Rough figures, taken from calculations and perturbed at random

approximate HSE06 run on monoclinic HfO2, one C atom in place of a host O atom next to substitutional W on the Hf site (remark: C_O–W_Hf(+5) has rearranged away from the named sites; C_O–W_Hf can rearrange into a lower defect) finished: binding energy of the +5 complex = -0.29 eV